ML-r2SCAN gives LiGdMgN2 (space group P3m1) a bulk modulus B<sub>0</sub> of 124 GPa. ML-r2SCAN and r2SCAN+rVV10 predicts that KYZnSe3 (space group Cmcm) has a static dielectric constant ε<sub>0</sub> of 11.1. ML-r2SCAN+rVV10 gives (BaO)<sub>0.697</sub>(SiO<sub>2</sub>)<sub>0.293</sub>(Y<sub>2</sub>O<sub>3</sub>)<sub>0.01</sub> glass (remark: a learned potential made the glass) a Young modulus of 46.8 GPa. ML-r2SCAN predicts that the MgBaF<sub>4</sub>(110) surface (space group C2/c) has an ionisation energy of 7.37 eV. ML-r2SCAN+rVV10 gives GaZnGeSb<sub>3</sub> (space group R3m) an estimated E<sub>g</sub> of 0.00 eV. ML-r2SCAN gives Ti<sub>8</sub>N<sub>9</sub> (space group P-1) a G of 188 GPa. ML-r2SCAN, without spin-orbit coupling, over all directions gives ZrW2O8 (space group C2/c) a conduction-band effective mass of 1.91 mₑ. ML-r2SCAN predicts that ZnCoZr<sub>3</sub> (space group Cmc2<sub>1</sub>) has a ΔE<sub>f</sub> of -0.18 eV per atom. ML-r2SCAN gives the V<sub>3</sub>Pd/ZnO(000-1) interface a specific interface energy γ<sub>i</sub> of -1.23 J m-2. ML-r2SCAN predicts that Zn<sub>2</sub>SnGeBiN<sub>13</sub> (space group Pmn2<sub>1</sub>) (remark: without LO-TO splitting) has a highest optical phonon frequency at Γ of 1837 cm^-1. ML-r2SCAN+rVV10 with HSE06 band edges predicts that the Sb(01-12)–ML PdS<sub>2</sub> interface (remark: this method failed a lab check) has a Schottky barrier Φ<sub>n</sub> of 0.48 eV. ML-r2SCAN+rVV10 with HSE06 band edges gives interstitial Bi in Si3Hg2Bi4Te7Se6 (space group P1) (in the growth that favours it most) (remark: further charges may be stable) an energy of defect formation with the Fermi level at the gap centre of 1.18 eV. ML-HSE06 gives boron-site yttrium in InBSb<sub>2</sub> (space group I-42d) (remark: further charges may be stable) a (+/0) defect level above the top of the valence band of 0.01 eV. ML-r2SCAN+U+rVV10 gives CuKCl<sub>4</sub> (space group I4/mcm) a bulk modulus B<sub>0</sub> of 16.9 GPa. ML-r2SCAN+U predicts that NdMg2Mn2IrO12 (space group P-31c) has a G of 64 GPa. ML-r2SCAN predicts that MoHf<sub>2</sub>Sb (space group P4/mmm) has a G of 61 GPa. ML-HSE06 predicts that MnCu<sub>2</sub>AgSe<sub>4</sub> (space group I-42m) has an estimated E<sub>g</sub> of 0.00 eV. ML-r2SCAN gives AgPd<sub>8</sub>Y<sub>3</sub> (space group I-42m) a free-carrier plasma frequency of 3.41 eV. ML-r2SCAN predicts that Bi<sub>2</sub>InTl<sub>3</sub>S<sub>2</sub>Se<sub>4</sub> (space group P2/m) has a bulk modulus B<sub>0</sub> of 39.0 GPa. ML-r2SCAN predicts that Li8TcO6 (space group R-3) has a ΔE<sub>f</sub> of -1.99 eV per atom. ML-r2SCAN+rVV10 predicts that bilayer BiS<sub>2</sub> (remark: this method failed a lab check) has a W<sub>sep</sub> of 0.374 J m-2. ML-r2SCAN gives the Y<sub>6</sub>CTe<sub>5</sub>(10-1) surface (space group C2/m) a workfunction of 2.96 eV. ML-HSE06 predicts that Ti<sub>7</sub>ZrO<sub>16</sub> (space group Immm) (remark: without LO-TO splitting) has a highest optical phonon frequency at Γ of 836 cm^-1. ML-r2SCAN gives a neutral vacancy on the nitrogen sublattice in Sc<sub>2</sub>HfGeN (space group Cmcm) (N-rich limit) a formation energy of 4.73 eV. ML-r2SCAN predicts that Ga<sub>39</sub>Nb<sub>11</sub>Mg<sub>2</sub>O<sub>4</sub> (space group Cmmm) has a ΔE<sub>f</sub> of -0.50 eV per atom. ML-HSE06 gives Si<sub>0.51</sub>Mg<sub>0.49</sub>O<sub>1.294</sub>N<sub>0.144</sub> glass (remark: a learned potential made the glass) an estimated band gap (tail states included) of 4.60 eV. ML-r2SCAN predicts that the Sc<sub>9</sub>Se<sub>2</sub>N<sub>4</sub>(10-12) surface (space group P-3c1) has a surface energy per unit area of 1.31 J m-2. ML-GW (G0W0@r2SCAN) predicts that AgTe<sub>2</sub> (space group Pa-3) has an estimated E<sub>g</sub> of 0.37 eV. ML-r2SCAN+rVV10 gives SnSiS3 (space group P21/c) a ΔE<sub>f</sub> of -0.65 eV per atom. ML-r2SCAN gives Au<sub>2</sub>La<sub>2</sub>Na (space group P4/mbm) a bulk modulus B<sub>0</sub> of 50.6 GPa. an ML model of a dielectric-dependent hybrid+SOC predicts that the SrSnO<sub>3</sub>/Y<sub>0.5</sub>La<sub>0.5</sub>ScO<sub>3</sub> interface grown on CaSnO<sub>3</sub>(001) (remark: this method failed a lab check) has a conduction band offset E<sub>c</sub>(La<sub>0.5</sub>Y<sub>0.5</sub>ScO<sub>3</sub>) − E<sub>c</sub>(SrSnO<sub>3</sub>) of 2.53 eV. ML-r2SCAN+rVV10 with HSE06 band edges predicts that the Cu<sub>3</sub>Au(111)–ML ZrS<sub>3</sub> interface (remark: this method failed a lab check) has a Schottky barrier Φ<sub>n</sub> of 0.12 eV.